# Predictions of a model fitted to DFT (not first-principles results)

ML-r2SCAN+rVV10 gives amorphous Si77Cu23 oxynitride with 49% N (remark: a learned potential made the glass) a formation energy per atom of -1.7 eV atom⁻¹.
ML-DFT-r2SCAN gives the (111) surface of ErTiSi in P4/nmm a surface energy σ of 1.6 J/m2.
ML-DFT-HSE06 predicts that a-Si18Sb52Te30 (remark: a learned potential made the glass) has an estimated energy gap excluding band tails of 1.3 eV.
ML-DFT-r2SCAN gives the crystalline Mo3WC4–HfO2 interface, with 2 O/nm² at the interface (remark: a learned potential made the glass) an unrelaxed work of adhesion of 2.7 J/m2.
ML-DFT-r2SCAN predicts that CdZnInSbTe2 in Cc has a formation energy of -0.4 eV atom⁻¹.
ML-HSE06+SOC gives the interface of InAs with In0.6875Al0.3125As on a (001) InP substrate (remark: this method failed a lab check) a CBM of the second layer relative to the first layer of 0.4 eV.
ML-DFT-r2SCAN predicts that AlAu3N4 in I-42m has a mean linear CTE at 300 K of 5 10⁻⁶/K.
ML-DFT-r2SCAN predicts that the (10-11) surface of AuAg9Pd2 in P-6m2 has a vacuum work function of 4.4 eV.
ML-DFT-r2SCAN predicts that a neutral Fe vacancy in Sc2NbFe9 in R-3m (Fe-rich) has an energy of formation of 2.1 eV.
ML-DFT-r2SCAN predicts that Mg2Ir3Sn in R-3m has a shear modulus G of 61 GPa.
ML-DFT-HSE06 gives RhCu3Co7O12 in P-1 an ε_inf of 5.8.
ML-r2SCAN+rVV10 gives the Na(110) [Im-3m]/SrN2O6(111) [Pa-3] interface (remark: this method failed a lab check) a work of separation W_sep of 1.6 J/m2.
ML-r2SCAN+rVV10 gives a-(SiO2)0.84(ZrO2)0.16 (remark: a learned potential made the glass) a density of 2.6 g/cm3.
ML-r2SCAN with HSE06 band edges predicts that a C-on-As substitution (CAs) in ZnBeGe2As4 in I-4 (at the allowed chemical potentials that minimize its formation energy) (remark: further charges may be stable) has an E_form (E_F at midgap) of 2.0 eV.
ML-DFT-r2SCAN gives amorphous 44.3TiO2·35.2HfO2·13.6Nb2O5·6.8GeO2 (remark: a learned potential made the glass) a static relative permittivity ε_r of 22.
ML-DFT-r2SCAN gives IrRu2B2 in P4/mbm a bulk resistivity at room temperature of 33 μΩ·cm.
ML-DFT-HSE06 predicts that GeAu3S2 in R-3m has an ε_inf of 9.
ML-DFT-r2SCAN gives W3Ta4Ti in Pmmm a plasma frequency of 5.6 eV.
ML-DFT-r2SCAN predicts that the (100) surface of Hf2Rh6C in Fm-3m has a *NH3 adsorption energy ΔE from r2SCAN of -1.2 eV.
ML-r2SCAN+rVV10 predicts that Ac2Mg10B3H5O20 in P21 has an electron effective mass m* of 0.5 m₀.
ML-HSE06+SOC predicts that the interface of MgO with Mg0.1875Zn0.8125O on a (0001) Al0.375Ga0.625N substrate (remark: this method failed a lab check) has a VBM of the first layer relative to the second layer of -0.7 eV.
ML-DFT-r2SCAN gives Zr82Mo18 metallic glass (remark: a learned potential made the glass; the modulus is about 15% above a fully relaxed glass's) a Young's modulus of 68 GPa.
ML-r2SCAN with hybrid band edges predicts that AlO1.09N0.27 deposited on 3C-SiC (remark: a learned potential made the glass; this method failed a lab check) has a conduction band offset (CBO, the insulator minus the semiconductor) of 2.2 eV.
ML-DFT-r2SCAN predicts that NpK5O6 in C2/m (300 K) has a lattice thermal conductivity without isotope scattering of 1.8 W m⁻¹ K⁻¹.